Estimates, from a fitted model

# ML-estimated effective electron mass [m₀]; ML-estimated indentation hardness [HV]; ML-estimated formation enthalpy [eV per atom]
Cl₇Cs₂DyNi is 13.7, 122, -2.12
Mg₁.₄₅In₀.₄Sn₀.₄₅Rh₀.₇O₄ is 0.52, 1033, -2.14
Sn₃Mg₁₀H₄O₁₈ is 0.398, 733, -2.46
Ba0.75Sr0.7In1.1Sn0.45O4 is 0.352, 613, -2.47
SiGe₂C₃ is 0.411, 2605, -0.03
AlRbI₄ is 0.64, 57, -1.17
Sb₂Se₅ is 0.349, 74, -0.17
Fe₄NdClO₈ is 7.4, 653, -1.99